Values estimated by a neural network for real and hypothetical materials (not calculations)

## Ir (Fm-3m), dilute Pt solute
ML-r2SCAN meta-GGA results
solution energy relative to the elemental solute: 0.26 eV

## calcium magnesium nitride (P-3m1)
ML-r2SCAN meta-GGA results
remark: without LO-TO splitting
ω_max(Γ): 524 cm⁻¹

## CsCuHfS3 (Cmcm)
ML-r²SCANh results
high-frequency relative permittivity: 5.88

## Cd4AlPTe4 (I-4), temperature: 300
ML-r²SCAN+rVV10 results
r2SCAN-BTE orientationally averaged lattice thermal conductivity at 300 K in the isotopically pure limit: 3.3 W/mK

## MgTaV2O6 (P1)
ML-r²SCAN+U results
bulk elastic modulus: 183 GPa

## film of chalcopyrite CuAlTe2(110) on trigonal SnS2(0001)
ML-r²SCAN+rVV10 with HSE06 band edges results
valence band offset of CuAlTe2 with respect to SnS2: 1.70 eV

## MgCdPO4F (P1), interstitial F
ML-r²SCAN with HSE06 band edges results
remark: further charges may be stable
acceptor ionization energy (0/−1): 1.88 eV

## NbAuB (Cmcm), Nb diffusion via vacancies, path: the easiest
ML-r²SCAN on a learned potential's paths results
diffusion barrier: 3.03 eV

## YSiON glass (29 at.% Y, 10.2 at.% Si, 54.7 at.% O and 6.1 at.% N)
ML-r2SCAN meta-GGA results
remark: a learned potential made the glass
ΔE_form: -3.34 eV atom⁻¹

## Mn2ZrS4 (P4_122)
ML-r2SCAN meta-GGA results
remark: without LO-TO splitting
ω_max(Γ): 353 cm⁻¹

## Y3B(1 3 1) surface (C2/m)
ML-r2SCAN meta-GGA results
work function φ: 3.03 eV

## LaAl3SiC4 (I4/m)
ML-r2SCAN meta-GGA results
ΔE_f: -0.29 eV atom⁻¹

## Y6Zr6Fe2MoW (P4/mmm)
ML-r2SCAN meta-GGA results
plasma frequency: 2.69 eV

## Re17H22N2O2 (P1)
ML-r²SCAN+rVV10 results
bulk elastic modulus: 94 GPa

## CuBe2AlS4 (Pc)
ML-r²SCAN+rVV10 results
r2SCAN-BTE orientationally averaged lattice thermal conductivity at 300 K in the isotopically pure limit: 14.8 W/mK

## sodium zinc phosphate (P2_1/c), F-on-O substitution
ML-r²SCAN with HSE06 band edges results
remark: further charges may be stable
(+1/0) defect level above the top of the valence band: 4.08 eV